Surrogate-model predictions

Within ML-predicted HSE06, the $\mathrm{Be_{i}}$–$\mathrm{C_{Al}}$ complex in α-aluminum oxide is found to have a binding energy (positive if they attract) (C_Al(-3) + Be_i(0) → C_Al–Be_i(-3)) of 4.11 eV.
Within ML-predicted r2SCAN, $\mathrm{Pt_{i}}$ diffusion in magnesium oxide (q=+2) is found to have a migration barrier of 1.21 eV.
The $\mathrm{Sb_{Zn}}$–$\mathrm{Na_{Ga}}$ complex in IGZO (No. 10) (compositionally ordered alloy) was studied in estimated HSE06, where its binding energy (positive if they attract) (Na_Ga(-2) + Sb_Zn(+2) → Na_Ga–Sb_Zn(0)) equals 1.44 eV.
Within ML-estimated r2SCAN, diffusion of Ga-site Mn via Ga vacancies in gallium arsenide (q=-3) is found to have a migration barrier of 1.98 eV.
Within surrogate r2SCAN, $\mathrm{Mn_{i}}$ diffusion in hafnia (No. 29) (polar orthorhombic, q=+1) is found to have a migration barrier of 2.35 eV.
The $\mathrm{Mg_{Si}}$–$\mathrm{B_{Si}}$ complex in zinc-blende SiGe (compositionally ordered alloy) was studied in surrogate HSE06, where its binding energy (positive if they attract) (B_Si(-1) + Mg_Si(0) → B_Si–Mg_Si(-1)) equals 0.19 eV.
Vanadium at an interstitial site paired with a Si interstitial in silicon was studied in surrogate HSE06 (remark: shallow levels aren't counted), where its transition level above valence band (0/-1) equals 1.1 eV.
Within surrogate HSE06, the $\mathrm{Cl_{i}}$–$\mathrm{Ag_{Si}}$ complex in sinoite (disilicon dinitride oxide) is found to have a binding energy (positive if they attract) (between neutral defects) of 3.01 eV.
Si on Ce's site next to interstitial Fe in ceria (CeO2) (Fm-3m) was studied in ML-predicted HSE06, where its binding energy (positive if they attract) (Si_Ce(0) + Fe_i(0) → Si_Ce–Fe_i(0)) equals 1 eV.
The $\mathrm{Zn_{Ga}}$–$\mathrm{Sr_{Ga}}$ complex in gallium phosphide was studied in ML-estimated HSE06, where its binding energy (positive if they attract) (Fermi level at mid-gap) equals -0.28 eV.
Within ML-HSE06, the $\mathrm{Mo_{C}}$–$\mathrm{Cl_{C}}$ complex in 4H-silicon carbide (remark: shallow levels aren't counted) is found to have a transition level below conduction band (+4/+3) of 2.41 eV.
The $\mathrm{N_{i}}$–$\mathrm{Mg_{Al}}$ complex in aluminum nitride was studied in ML-HSE06 (remark: shallow levels aren't counted), where its transition level above valence band (+2/+1) equals 0.84 eV.